These calculated values have been blurred a little, so none is exact.

Here the n-SBH change for Sb for Si in plane 1 (site 1, with 4 Si as neighbours) at a contact of amorphous Ti0.50Si0.50 on Si, sample 20 is given by approximate r²SCAN (VASP, unrelaxed, spin orbit: False) as -0.38 eV.
According to approximate r²SCAN (VASP, unrelaxed), the n-SBH change for wide sample 3 of the a-Ti0.50(Si,Ge)0.50/Si0.5Ge0.5 contact stack with B in place of Ge in the film (site 3, coordination shell of 4 Ti and 3 Si) equals 0.0 eV.
Checked the approximate r²SCAN (VASP, relaxed, k points: 6) n-SBH change for the P-for-Si substitution at plane 5, site 1 (4-fold coordinated by Si) in a-Ti0.50Si0.50-on-Si contact sample 17 and got -0.82 eV.
We consider the Sb dopant occupying Si site 1 in plane 2 of an amorphous Ti0.50Si0.50 contact to Si (1 Ti and 4 Si nearest neighbors, sample 2), for which the approximate r²SCAN (VASP, relaxed) n-SBH change is 0.09 eV.
With approximate HSE06 (VASP, unrelaxed, k points: 2), the n-SBH change for Al for Ge in the film (site 6, with 7 Ti and 2 Si as neighbours) at a contact of amorphous Ti0.62(Si,Ge)0.38 on Si0.5Ge0.5, sample 4 is -0.11 eV.
With exchange and correlation described by approximate r²SCAN (Ansatz, on VASP's structure), the n-SBH change for the Al dopant occupying Si site 3 in plane 1 of an amorphous Ti0.33Si0.67 contact to Si (1 Ti and 3 Si nearest neighbors, sample 4) is 0.22 eV.
Approximate r²SCAN (VASP, relaxed) puts the n-SBH change for P for Si in plane 2 (site 1, with 4 Si as neighbours) at a contact of amorphous Ti0.50Si0.50 on Si, sample 14 at about -0.13 eV.
[approximate r²SCAN (VASP, unrelaxed)] The n-SBH change for wide sample 1 of an amorphous Ti0.50Si0.50 contact on Si with S at interstitial site 1 of the film (neighbours: 3 Ti, 6 Si) is about -0.08 eV.
Within approximate HSE06 (VASP, unrelaxed), the n-SBH change for B substituting for Ge in plane 3 (site 3, 2 Ge and 2 Si neighbors) at the a-Ti0.50(Si,Ge)0.50/Si0.5Ge0.5 interface, sample 1 comes to about 0.8 eV.
Evaluating the n-SBH change for the As dopant occupying void site 1, surrounded by 3 Ti and 5 Ge atoms, in the film of amorphous-Ti0.50Ge0.50-on-Ge contact sample 1 with approximate r²SCAN (VASP, unrelaxed, k points: 4) gives about 0.0 eV.
The approximate HSE06 + spin-orbit coupling prediction for the n-SBH change of Sb for Si in plane 1 (site 5, with 4 Ti and 2 Si as neighbours) at a contact of amorphous Ti0.50(Si,Ge)0.50 on Si0.5Ge0.5, wide sample 4 is -0.13 eV.
This section concerns In substituting for Ge in plane 3 at the interface of amorphous Ti0.33(Si,Ge)0.67 on Si0.5Ge0.5 (site 4, with 1 Ti, 1 Ge and 3 Si neighbors, sample 4), whose n-SBH change in approximate r²SCAN (VASP, relaxed, cutoff ev: 450, datasets: semicore, force limit: 0.015, spin orbit: False) is about 0.53 eV.
For Se for Si in plane 1 (site 3, with 6 Ti and 2 Si as neighbours) at a contact of amorphous Ti0.50Si0.50 on Si, sample 11, we find the approximate HSE06 (Ansatz, unrelaxed) n-SBH change to be -0.11 eV.
Result for a-Ti0.50Si0.50/Si (wide contact sample 1, dopant: P_Si, plane 3, site 1, NN: 4 Si), approximate HSE06 + spin-orbit coupling level, n-SBH change: 0.0 eV.
In the approximate r²SCAN (VASP, unrelaxed) description of Sn for Si in plane 3 (site 3, with 4 Si as neighbours) at a contact of amorphous Mo0.33Si0.67 on Si, sample 2, the n-SBH change is about 0.06 eV.
For the Ga-for-Si substitution at plane 4, site 1 (4-fold coordinated by Si) in a-Ti0.50Si0.50-on-Si contact sample 6, the n-SBH change at the approximate HSE06 + spin-orbit coupling level of theory is about 0.74 eV.
The entry for sulfur incorporated interstitially in an amorphous Ti0.62(Si,Ge)0.38 film contacting Si0.5Ge0.5 (site 3 of sample 1, with 2 titanium, 3 germanium and 1 silicon neighbors) records the approximate r²SCAN (VASP, relaxed) n-SBH change as 0.00 eV.
The value we adopt for the approximate HSE06 (VASP, unrelaxed, k points: 2) n-SBH change of an amorphous Ti0.50Si0.50 contact on Si (sample 3) with B in place of the Si atom at site 2 in the film (adjacent to 4 Ti and 4 Si) is about 0.0 eV.
